Estimated by a model fitted to DFT

surrogate HSE06 run on c-Si, interstitial Li paired with a Na atom at an interstitial site (remark: shallow levels aren't counted) finished: transition level above valence band (+2/0) = 0.98 eV
ML-estimated HSE06 run on ZrSiO4 (space group I41/amd), Y occupying one Si site in the first coordination shell of Cl at an interstitial site (remark: shallow levels aren't counted) finished: position of the +2/+1 level above the VBM = 0.34 eV
ML-estimated HSE06 run on rock-salt MgO, Cr at an interstitial site as a nearest neighbour of an extra F atom between lattice sites finished: defect-pair binding energy for Cr_i(+2) + F_i(-1) → Cr_i–F_i(+1) = 1.3 eV
ML-estimated HSE06 run on monoclinic ZrO2, Cl_O-Si_O pair finished: binding energy (positive if they attract) (Fermi level at the host's own trapped hole's level) = -0.96 eV
estimated HSE06 run on HfZrO4 (space group Pc), Al replacing a Hf atom paired with substitutional Si on the Zr sublattice, an ordered alloy finished: binding energy (positive if they attract) (Al_Hf(0) + Si_Zr(+1) → Al_Hf–Si_Zr(+1)) = 0.59 eV
ML-estimated HSE06 run on 4H-SiC, Co interstitial beside B replacing a C atom finished: binding energy (positive if they attract) (B_C(-1) + Co_i(+2) → B_C–Co_i(+1)) = 1.86 eV
ML-HSE06 run on quartz (SiO2) (space group P3221), Sr in place of one Si atom paired with Zr replacing a Si atom finished: fixed-charge binding energy (q = +2) = 0.71 eV
surrogate HSE06 run on zinc-blende GaAs, Be_Ga substitutional defect adjacent to substitutional Ta on the Ga site (remark: shallow levels aren't counted) finished: ε(0/-1) above the valence band maximum = 1.19 eV
surrogate HSE06 run on zinc-blende GaP (space group F-43m), vacancy left by a missing P atom in the first coordination shell of Mn at a site normally held by Ga (remark: shallow levels aren't counted) finished: +2/+1 ionization level above the VBM = 0.23 eV
ML-predicted HSE06 run on bixbyite Y2O3, O vacancy with Sc on the Y sublattice as its nearest neighbour finished: charge-neutral pair binding energy = 0.15 eV
surrogate HSE06 run on wurtzite AlN, B substituting for Al next to an extra, interstitial C atom finished: binding energy (Fermi level at the valence band's top) = 1.78 eV
ML-predicted HSE06 run on monoclinic HfO2, nearest-neighbor pair of an extra, interstitial Ni atom and an In atom occupying a Hf site finished: charge-conserving binding energy for In_Hf(-1) + Ni_i(-2) → In_Hf–Ni_i(-3) = 0.28 eV
ML-predicted HSE06 run on 2H-MoS2, Si on S's site next to Ti on Mo's site finished: complex binding energy for total charge 0 = 0.62 eV
ML-predicted HSE06 run on diamond (C), single Re atom replacing C next to Al substituting for C finished: equilibrium binding energy at the conduction band's bottom = 0.02 eV
ML-estimated HSE06 run on zinc-blende InP, complex of a vacancy left by a missing In atom and the Ca_In substitutional defect at nearest-neighbour separation (remark: shallow levels aren't counted) finished: transition level above valence band (-2/-3) = 1.03 eV
surrogate HSE06 run on bixbyite In2O3 (space group Ia-3), Zn occupying one In site next to an extra Ni atom between lattice sites (remark: shallow levels aren't counted) finished: +2/+1 ionization level above the VBM = 0.06 eV
surrogate HSE06 run on Al2O3, +1 state of F_i, θ-phase finished: migration energy = 1.76 eV
surrogate HSE06 run on hexagonal La2O3 (space group P-3m1), nearest-neighbor pair of a Be interstitial and substitutional Lu on the La sublattice (remark: shallow levels aren't counted) finished: transition level for +2/0 relative to the VBM = 4.02 eV
ML-predicted HSE06 run on litharge-type SnO, Ti substituting for Sn paired with the O monovacancy at nearest-neighbour distance finished: binding energy (positive if they attract) (Ti_Sn(0) + v_O(+2) → Ti_Sn–v_O(+2)) = 0.04 eV
surrogate HSE06 run on rhombohedral LaAlO3 (space group R-3c), Be-on-La substitution next to Sr on the La sublattice finished: stabilization energy of the pair in Be_La(+1) + Sr_La(-1) → Be_La–Sr_La(0) = 0.52 eV
estimated HSE06 run on wurtzite GaN, nearest-neighbor pair of a C_i interstitial and Zr at a Ga site (remark: shallow levels aren't counted) finished: +3/+2 thermodynamic level below the CBM = 2.64 eV
ML-estimated HSE06 run on diamond-cubic Ge (space group Fd-3m), extra Li atom between lattice sites adjacent to substitutional As on the Ge site (remark: shallow levels aren't counted) finished: energy of the +2/0 transition above the valence band top = 0.56 eV
surrogate HSE06 run on quartz-type GeO2, complex of a Lu atom occupying a Ge site and a H_i interstitial finished: pair binding energy at total charge -2 = 0.16 eV
ML-HSE06 run on BN (space group F-43m), Ag atom occupying a B site next to F substituting for N (remark: shallow levels aren't counted) finished: transition level above valence band (0/-1) = 4.38 eV
ML-predicted HSE06 run on β-Si3N4, Ge_Si-N_Si pair finished: equilibrium binding energy at mid-gap = 0.27 eV
ML-HSE06 run on anatase TiO2, nearest-neighbour pair of a single Al atom replacing Ti and the Cr_i defect (remark: shallow levels aren't counted) finished: +2/+1 charge-state transition energy above the VBM = 2.36 eV